Machine-learning estimates for real and hypothetical materials:

formula, symmetry, theory, result
KGaH3BP2O10, P-1, ML-r2SCAN, hole mass 8.0 m_e
Ba3Ca5Pd3O14, P63mc, ML-r2SCAN, hole mass 6.1 m_e
Ag2MgGeS4, Pc, ML-r²SCAN+rVV10, hole mass 1.72 m_e
Rb4Ta2S11, Pca21, "ML-r²SCAN, averaged at 300 K, over all directions", mean hole mass 9.7 mₑ